A fitted model's guesses (not first-principles results):

Q: What does ML-r2SCAN with HSE06 band edges give for the ZrSi2/ZnO(0001) interface (remark: this method failed a lab check)?
A: The electron barrier is -0.80 eV.

Q: What does ML-r2SCAN with HSE06 band edges give for the NbRh3/AlN(000-1) interface (remark: this method failed a lab check)?
A: The electron barrier is 2.31 eV.

Q: What does ML-r2SCAN with HSE06 band edges give for V on Ge(110) (remark: this method failed a lab check)?
A: The electron barrier is 0.58 eV.

Task: estimate the ML-r2SCAN with HSE06 band edges result for the TiCu/Si(110) interface, with segregated Ti (remark: this method failed a lab check).
Answer: electron barrier 0.34 eV

Q: What does ML-r2SCAN with HSE06 band edges give for the GdSi/O-terminated diamond(111) interface (remark: this method failed a lab check; 4f levels left out)?
A: The electron barrier is 3.01 eV.

Q: What does ML-r2SCAN with HSE06 band edges give for the VGe2/β-Ga2O3(100) interface (remark: this method failed a lab check)?
A: The electron barrier is 0.61 eV.

Task: estimate the ML-r2SCAN with HSE06 band edges result for PdCu3 on H-terminated diamond(001) (remark: this method failed a lab check).
Answer: electron barrier 4.89 eV

Task: estimate the ML-r2SCAN with HSE06 band edges result for the BaSi6/GaP(100) interface (remark: this method failed a lab check).
Answer: electron barrier 1.23 eV

Q: What does ML-r2SCAN with HSE06 band edges give for the Zr/SiGe(110) interface (remark: this method failed a lab check)?
A: The electron barrier is 0.60 eV.

Task: estimate the ML-r2SCAN with HSE06 band edges result for ScNi on Si(001) (remark: this method failed a lab check).
Answer: electron barrier 0.17 eV

Q: What does ML-r2SCAN with HSE06 band edges give for the VIr/ZnTe(110) interface (remark: this method failed a lab check)?
A: The electron barrier is 1.03 eV.

Task: estimate the ML-r2SCAN with HSE06 band edges result for the RhSi/4H-SiC(000-1) interface (remark: this method failed a lab check).
Answer: electron barrier 1.47 eV